{"formula": "Ti8C2N3", "sg": "C2/m", "xc": "ML-r²SCAN", "electron-phonon resistivity at 300 K [μΩ-cm]": 49}
{"formula": "Ba3IrO7", "sg": "P4/mbm", "xc": "ML-r²SCAN", "electron-phonon resistivity at 300 K [μΩ-cm]": 162}
{"formula": "Sc3In3Co6B10", "sg": "I4/mmm", "xc": "ML-r²SCAN", "electron-phonon resistivity at 300 K [μΩ-cm]": 34.6}
{"formula": "CaAuSr", "sg": "F-43m", "xc": "ML-r²SCAN", "electron-phonon resistivity at 300 K [μΩ-cm]": 22.1}